Estimated by a model fitted to DFT

formula & theory & remark & result \\
\hline
R-3m Bi2GeTe4(0001) on P-3m1 MgI2(0001) & ML-predicted r²SCAN+rVV10 & - & work per unit area to separate the interface into two free surfaces 0.23 J/m² \\
cubic Ir(110)/hexagonal MoC(112̄0) interface & ML-predicted r²SCAN+rVV10 & - & work per unit area to separate the interface into two free surfaces 5.52 J/m² \\
tetragonal MnPd(110)/ζ-Fe2N-type W₂C(010) interface & ML-predicted r²SCAN+rVV10 & - & work per unit area to separate the interface into two free surfaces 3.88 J/m² \\
face-centered cubic Pb(100)/body-centered cubic Na(110) interface & ML-predicted r²SCAN+rVV10 & - & work per unit area to separate the interface into two free surfaces 0.91 J/m² \\
full-Heusler Co₂FeSi(111)/orthorhombic AgCuS(001) interface & ML-predicted r²SCAN+rVV10 & this method failed a lab check: work of separation & work per unit area to separate the interface into two free surfaces 2.71 J/m² \\
R-3 ZnSnF6(01-12) on I-42d AgInSe2(101) & ML-predicted r²SCAN+rVV10 & - & work per unit area to separate the interface into two free surfaces 0.36 J/m² \\
P63/mmc Cd(0001) on Fd-3m LaRh2(111) & ML-predicted r²SCAN+rVV10 & - & work per unit area to separate the interface into two free surfaces 2.26 J/m² \\
tetragonal Mo₂N(101)/orthorhombic CaCl₂(110) interface & ML-predicted r²SCAN+rVV10 & this method failed a lab check: work of separation & work per unit area to separate the interface into two free surfaces 0.92 J/m² \\
cubic TbNiSb(110)/α-CaF₂(110) interface & ML-predicted r²SCAN+rVV10 & - & work per unit area to separate the interface into two free surfaces 0.84 J/m² \\
hexagonal Sm(0001)/cubic BaNbO₃(111) interface & ML-predicted r²SCAN+rVV10 & - & work per unit area to separate the interface into two free surfaces 2.73 J/m² \\
orthorhombic ZrGe₂(001)/ε-GaSe(0001) interface & ML-predicted r²SCAN+rVV10 & this method failed a lab check: work of separation & work per unit area to separate the interface into two free surfaces 0.44 J/m² \\
P4/mmm FeNi(001) on Imm2 Cu2GeTe3(121) & ML-predicted r²SCAN+rVV10 & - & work per unit area to separate the interface into two free surfaces 1.99 J/m² \\
rhombohedral B₆As(011̄2)/α-CaF₂(110) interface & ML-predicted r²SCAN+rVV10 & - & work per unit area to separate the interface into two free surfaces 1.16 J/m² \\
rutile-type RuO₂(101)/α-B₆O(0001) interface & ML-predicted r²SCAN+rVV10 & this method failed a lab check: work of separation & work per unit area to separate the interface into two free surfaces 4.48 J/m² \\
Cu3Au-type NbIr₃(111)/trigonal CaZn₂As₂(0001) interface & ML-predicted r²SCAN+rVV10 & this method failed a lab check: work of separation & work per unit area to separate the interface into two free surfaces 2.24 J/m² \\
hexagonal Hf(0001)/face-centered cubic Al(100) interface & ML-predicted r²SCAN+rVV10 & - & work per unit area to separate the interface into two free surfaces 3.69 J/m² \\
P63/mmc Tm(0001) on R-3m MgB9N(0001) & ML-predicted r²SCAN+rVV10 & this method failed a lab check: work of separation & work per unit area to separate the interface into two free surfaces 3.02 J/m² \\
cubic HoTl(100)/TiO₂(112) (I4₁/amd) interface & ML-predicted r²SCAN+rVV10 & this method failed a lab check: work of separation & work per unit area to separate the interface into two free surfaces 2.83 J/m² \\
P-62m Pd2Si(10-10) on Pm-3m Ni3Si(110) & ML-predicted r²SCAN+rVV10 & - & work per unit area to separate the interface into two free surfaces 4.15 J/m² \\
Pb(001)/Sc₂Si₂O₇(110) (thortveitite structure) stack & ML-predicted r²SCAN+rVV10 & this method failed a lab check: a work of adhesion's change between two substrates & reversible work per unit area to separate the interface into two free surfaces 0.34 J/m² \\
orthorhombic SrZrO₃(001)/tetragonal Zn₃P₂(100) interface & ML-predicted r²SCAN+rVV10 & - & work per unit area to separate the interface into two free surfaces 1.22 J/m² \\
trigonal CaMg₂As₂(101̄1)/rhombohedral TlBiTe₂(011̄2) interface & ML-predicted r²SCAN+rVV10 & - & work per unit area to separate the interface into two free surfaces 0.45 J/m² \\
Cu3Au-type VIr₃(111)/body-centered cubic Ta(110) interface & ML-predicted r²SCAN+rVV10 & - & work per unit area to separate the interface into two free surfaces 5.86 J/m² \\
hexagonal Mg(0001)/trigonal GeO₂(101̄0) interface & ML-predicted r²SCAN+rVV10 & this method failed a lab check: work of separation & work per unit area to separate the interface into two free surfaces 2.8 J/m² \\